Estimated by a model fitted to DFT

{"compound": "orthorhombic Ag₃PS₄ (100) on top of B1 MgO (100)", "method": "ML-predicted r²SCAN+rVV10", "work of separation [J/m²]": 0.57}
{"compound": "cubic Mg₃NF₃ (100) on top of rhombohedral GeTe (112̄0)", "method": "ML-predicted r²SCAN+rVV10", "work of separation [J/m²]": 0.37}
{"compound": "cubic HfW₂ (111) on top of cubic CaTe (100)", "method": "ML-predicted r²SCAN+rVV10", "remark": "this method failed a lab check: work of separation", "work of separation [J/m²]": 1.56}
{"compound": "F-43m BeTe(110) on F-43m TiNiSn(110)", "method": "ML-predicted r²SCAN+rVV10", "work of separation [J/m²]": 2.1}
{"compound": "I41/amd YSi2(001) on Fm-3m SrS(100)", "method": "ML-predicted r²SCAN+rVV10", "remark": "this method failed a lab check: work of separation", "work of separation [J/m²]": 0.57}
{"compound": "P-4m2 AlGaAs2(001) [zincblende (100)] on Pnma LaAsTe(001)", "method": "ML-predicted r²SCAN+rVV10", "work of separation [J/m²]": 0.85}
{"compound": "MoB₂ (011̄2) (rhombohedral MoB₂ structure) with a Zr (0001) overlayer", "method": "ML-predicted r²SCAN+rVV10", "remark": "this method has passed no lab check, and failed one on pairs that react", "work of separation [J/m²]": 4.75}
{"compound": "body-centered cubic Na (111) on top of cubic V₃Ge (111)", "method": "ML-predicted r²SCAN+rVV10", "work of separation [J/m²]": 1.23}